Estimates for ideal, clean interfaces

{"compound": "P4/mbm Hf3Si2(110) on P21/m NbSe3(001)", "method": "ML-estimated r²SCAN+rVV10", "work of separation [J/m2]": 4.06}
{"compound": "I4/mcm Zr2Si(101) on P63/mmc Zn(10-10)", "method": "ML-estimated r²SCAN+rVV10", "work of separation [J/m2]": 2.86}
{"compound": "Pm-3m LaZn(110) on P-3m1 TiTe2(0001)", "method": "ML-estimated r²SCAN+rVV10", "work of separation [J/m2]": 1.42}
{"compound": "Fd-3m PrPt2(100) on Pm-3m FeCo(110)", "method": "ML-estimated r²SCAN+rVV10", "work of separation [J/m2]": 3.53}